Machine-learning estimates, not calculations

Formula, System, Theory, Result
monoclinic ZrO2, Si_O-Ta_Zr complex, ML-HSE06, defect-pair binding energy for Si_O(-2) + Ta_Zr(+1) → Si_O–Ta_Zr(-1) 1.09 eV
m-HfO2, F_i interstitial beside substitutional Li on the Hf sublattice, ML-HSE06, binding energy of the pair in charge state -2 1.5 eV